Provenance: each value below was estimated by a machine-learned model emulating the named method, and none was calculated or measured. Some random noise has been added.

The value we adopt for the estimated r2SCAN work of separation (relaxed, with the impurity staying on whichever surface gives the lower energy) of the TiN(001)/TiSi-ended Ti5Si3(0001) (Mn5Si3 structure) junction incorporating O at 1/4 monolayer coverage (remark: not checked against measurements) is about 1.14 J/m².
When the Au(111)/ReO3(110) (rhenium trioxide structure) stack with C impurities at 6.3e14 cm⁻² between the layers (remark: this method has passed no lab check, and failed one on pairs that react) is treated with estimated r2SCAN+rVV10, the relaxed separation energy per unit area is 0.5 J/m².
[estimated r2SCAN] The work of separation after relaxation for the Zr(0001)/bixbyite-type Sc2O3(110) stack with 1.07 ML of Ti between the layers (remark: not checked against measurements) is about 2.10 J/m².
The estimated r2SCAN functional places the relaxed work of separation for Ir(111) deposited over Zr at 3/4 monolayer coverage on HfO2(111) (baddeleyite structure) (remark: not checked against measurements) at 1.6 J/m2.
With the estimated r2SCAN+rVV10 functional, the work of adhesion (energy per area to part the interface into relaxed surfaces, leaving the impurity where the energy is lower) for a layer of TiN(001) on a substrate of Al-ended 211 MAX-type V2AlC(0001) with 4.6e14 H atoms per square centimetre sandwiched between them (remark: this method has passed no lab check, and failed one on pairs that react) works out to 1.5 J/m2.
In the estimated r2SCAN description of Ba(110) on TiN(110) (rock salt structure) with H at 8.9 atoms per nm² trapped beneath the film (remark: not checked against measurements), the work of adhesion (energy per area to part the interface into relaxed surfaces, leaving the impurity where the energy is lower) is 2.27 J/m².
